Estimated by a model fitted to DFT

With ML-predicted HSE06, we obtain for Mn on Hf's site next to Ta on Zr's site in HfZrO4 (Pc) (an ordered alloy) a fixed-charge binding energy (q = -4) of 0 eV.